Machine-learning estimates, not calculations

Crystal	Method	Work of separation (WoS) [J m⁻²]
cubic PtSn2(111) on top of cubic TiIr3(100)	surrogate r2SCAN+rVV10	2.91